Estimates from a network trained on simulations (not simulated directly).

Calculations on a dilute Sc solute in Mo [Im-3m] with ML-r²SCAN yield a solution energy relative to the elemental solute of -0.13 eV.